Properties predicted by machine learning for possibly hypothetical materials (not simulated directly)

La2SnBr2 (R-3m) by ML-r2SCAN+rVV10 shifted to the HSE06 gap => c-axis refractive index at 589 nm 3.29
NaNb4Br11 (Pmma) by ML-r2SCAN+rVV10 shifted to the HSE06 gap => c-axis refractive index at 589 nm 2.31
Na3MnH4 (Pmn2_1) by ML-r2SCAN shifted to the HSE06 gap => c-axis refractive index at 589 nm 2.01
Li3ErSiO4(CO3) (P2_1/m) by ML-r2SCAN+U shifted to the HSE06 gap => c-axis refractive index at 589 nm 1.67
MoW3O12 (C2) by ML-r2SCAN shifted to the HSE06 gap => c-axis refractive index at 589 nm 2.35
KC2PO4N4H6 (Fdd2) by ML-r2SCAN shifted to the HSE06 gap => c-axis refractive index at 589 nm 1.60
K4Ag2BiSe (Amm2) by ML-r2SCAN+rVV10 shifted to the HSE06 gap => c-axis refractive index at 589 nm 3.62
HgZr(AsO4)(OH) (Pnma) by ML-r2SCAN shifted to the HSE06 gap => c-axis refractive index at 589 nm 1.97
Cs3NpCe3S8 (Pmc2_1) by ML-r2SCAN+rVV10 shifted to the HSE06 gap => c-axis refractive index at 589 nm 2.13
YSc3C2S2 (P3m1) by ML-r2SCAN shifted to the HSE06 gap => c-axis refractive index at 589 nm 3.64
Cs3Tl(SeO4)2 (P-3m1) by ML-r2SCAN shifted to the HSE06 gap => c-axis refractive index at 589 nm 1.75
LiTlSnS2 (C2/m) by ML-r2SCAN+rVV10 shifted to the HSE06 gap => c-axis refractive index at 589 nm 3.49